Rough figures, taken from calculations and perturbed at random

wurtzite aluminum nitride, complex of S on the N site and Sc on the Al site; approximate hybrid DFT (HSE06); binding energy of the complex (S_N[0] + Sc_Al[0] ⇌ (S_N–Sc_Al)[0], positive means attraction) 0.42 eV
diamond cubic silicon in #227, complex of a Se substitutional and a Sn substitutional; approximate hybrid DFT (HSE06); binding energy of the complex (Se_Si[+] + Sn_Si[0] ⇌ (Se_Si–Sn_Si)[+], positive means attraction) 0.14 eV
hexagonal gallium(III) nitride, complex of C on the Ga site and Sn on the Ga site; approximate hybrid DFT (HSE06); binding energy of the complex (C_Ga[+] + Sn_Ga[+] ⇌ (C_Ga–Sn_Ga)[2+], positive means attraction) -0.26 eV
4H-silicon carbide, complex of As on the Si site and P on the C site; approximate hybrid DFT (HSE06) (remark: As_Si–P_C(+2) can rearrange into a lower defect); binding energy of the complex (EF = Ev + Eg/2, positive means attraction) -0.74 eV
monoclinic hafnium dioxide in #14, complex of La on the Hf site and Cu at an interstitial site; approximate hybrid DFT (HSE06); binding energy of the complex (La_Hf[-] + Cu_i[+] ⇌ (La_Hf–Cu_i)[0], positive means attraction) 0.42 eV